Compound  Symmetry  Functional  Cohesive energy [eV/atom]
Ba3SrCa4Mg4Sb8  P-1  ML-r²SCAN+rVV10  3.48
Cd$_{6}$(H$_{2}$)$_{7}$  C2/m  ML-r²SCAN+rVV10  1.81
CaAsF  P2$_{1}$  ML-r2SCAN meta-GGA  4.45
K2Mo(CN)4  Pccn  ML-r2SCAN meta-GGA  5.41
VFe7Co7BiIr16  Cm  ML-r2SCAN meta-GGA  5.91
Sc$_{3}$O$_{4}$  Pm$\bar{3}$m  ML-r2SCAN meta-GGA  6.87
MgTiIrGe  P4mm  ML-r2SCAN meta-GGA  4.82
Cu$_{2}$ZnTeCl$_{4}$  P$\bar{1}$  ML-r2SCAN meta-GGA  2.84
sodium scandium tungsten oxide NaSc6W2O9  I4_122, No. 98  ML-r2SCAN meta-GGA  6.61
ThTl$_{4}$C$_{4}$  P2/m  ML-r2SCAN meta-GGA  5.05
Pt$_{3}$Tl  Pm$\bar{3}$m  ML-r2SCAN meta-GGA  4.79
Pt$_{2}$CuAl$_{3}$  Pm  ML-r2SCAN meta-GGA  5.18